# Approximate values from a learned model for known or invented materials

formula & space group & system & method & work function φ [eV] \\
\hline
orthorhombic Pt2Nb & Immm & (310) face & ML-r²SCAN & 4.82 \\